Values estimated by a neural network for real and hypothetical materials (not first-principles results).

We ran ML-r2SCAN on Au$_{2}$Sc$_{2}$La$_{3}$Si$_{4}$ (space group Immm, orthorhombic) and found that its bulk modulus of elasticity is 86 GPa.
We ran ML-r2SCAN+rVV10 on Ga$_{2}$CuTe$_{4}$ (space group I-42m, tetragonal) and found that its bulk modulus of elasticity is 39 GPa.
We ran ML-r2SCAN+U on Na4Ni3O6 (space group P1) and found that its bulk modulus of elasticity is 82 GPa.
When Cs3OBr (space group Pnma) is calculated with ML-r2SCAN+rVV10, the bulk modulus of elasticity is 17 GPa.
When Fe$_{3}$P$_{2}$O$_{6}$ (space group Pbam, orthorhombic) is calculated with ML-r2SCAN, the bulk modulus of elasticity is 108 GPa.
When Bi$_{4}$Hg$_{8}$Ca$_{3}$Sr (space group I4/mmm, tetragonal) is calculated with ML-r2SCAN, the bulk modulus of elasticity is 41 GPa.
We ran ML-r2SCAN on Sn$_{2}$Ti$_{15}$Hf$_{2}$Ge$_{4}$As (space group P6$_{3}$mc, hexagonal) and found that its bulk modulus of elasticity is 133 GPa.
We ran ML-r2SCAN+rVV10 on Sr2GaSbBi (space group P21/m) and found that its bulk modulus of elasticity is 32 GPa.